Estimated by a model fitted to DFT

According to estimated hybrid DFT (HSE06), the Si_Hf–Cr_i complex in monoclinic HfO2 (P21/c) has an E_bind for Si_Hf^0 + Cr_i^+1 ⇌ (Si_Hf–Cr_i)^+1 (positive if bound) of 1.34 eV.